Please note that all values here are machine-learned estimates of the indicated method's results, not actual calculations or measurements. Some random noise has been added.

The surrogate HSE06 result for the binding energy (separated minus paired, all defects neutral) of the 1NN complex of one Ni atom adsorbed on the sheet with P substituting for Se in monolayer WSe2 is 2.3 eV.
Based on surrogate HSE06, the association energy (energy released on pairing, with all species neutral) for an empty O lattice site and a single B atom replacing Hf on neighbouring sites in hafnon, HfSiO4 is estimated at 5.50 eV.
Going by surrogate HSE06, the defect-defect binding energy for the first-neighbour pair formed by Ta occupying one W site and one Sb atom in place of a host W atom in monolayer WS2 (remark: all defects neutral) should be 0.83 eV.
Question: For zinc-blende ZnSe with an interstitial Pt atom sitting right next to Bi substituting for Se, what is the binding energy (separated minus paired, all defects neutral) in surrogate HSE06? Answer: 2.2 eV.
The defect binding energy (pair and separate parts all uncharged, positive means bound) that surrogate HSE06 assigns to the Cl_O substitutional defect adjacent to a single Cl atom replacing O in La2O3 is -0.80 eV.
For the binding energy (separated minus paired, all defects neutral) for an extra Li atom on the monolayer in the first coordination shell of Be substituting for Te in monolayer MoTe2, the surrogate HSE06 value is 1.55 eV.
Estimated binding energy for Sc substituting for Si next to Re on the Hf sublattice in hafnon, HfSiO4 (remark: all defects neutral) (surrogate HSE06): 2.11 eV.
With surrogate HSE06, the defect-pair binding energy for one Sb atom in place of a host N atom with the Ta_i defect as its nearest neighbour in AlN (remark: all defects neutral) is 1.87 eV.
For a defect pair in β-Ga2O3 with the Hf interstitial next to Ni at an interstitial site, surrogate HSE06 gives the defect binding energy (pair and separate parts all uncharged, positive means bound) as -0.51 eV.
Within the surrogate HSE06 approximation, the pair binding energy for the Au_Al substitutional defect in the first coordination shell of Ti at a site normally held by Al in Al2O3 (R-3c) (remark: all defects neutral) takes the value about 5.5 eV.
Surrogate HSE06 | substitutional P on the N site with the Sc interstitial as its nearest neighbour in Si2N2O (Cmc21) | neutral-pair binding energy (positive when the pair is more stable than its separate neutral parts) | 0.9 eV
Entry for zinc-blende CdTe with the Na-on-Cd substitution sitting right next to the Be-on-Cd substitution: surrogate HSE06 pairing energy (isolated neutral defects minus neutral pair, positive if bound) = about 0.7 eV.
Based on surrogate HSE06, the pair dissociation energy (energy needed to split the neutral pair into isolated neutral defects) for the Mn_W substitutional defect directly beside the Ru_i defect in WS2 (P63/mmc) is estimated at about 1.3 eV.
We consider a pair of adjacent defects in zinc-blende ZnSe comprising Hf at an interstitial site and As occupying one Zn site, for which the surrogate HSE06 neutral-state binding energy is about 2.8 eV.
Estimated pair binding energy for a complex of one O atom in an interstitial position and substitutional Be at nearest-neighbour separation in diamond (remark: all defects neutral) (surrogate HSE06): 4.2 eV.
